A fitted model's guesses for real and hypothetical materials (not first-principles results)

Task: estimate the ML-r²SCAN and r²SCAN+rVV10 result for Li6LaAs3 [R3m].
Answer: static dielectric constant 22

Q: What does ML-DFT-r2SCAN give for CoBiS [P213]?
A: The static dielectric constant is 38.

Task: estimate the ML-DFT-r2SCAN result for Fe₃ScO₆ [R3̄, rhombohedral].
Answer: static dielectric constant 21

Q: What does ML-r²SCAN+U and HSE06 give for LaTiF6 [Immm]?
A: The static dielectric constant is 7.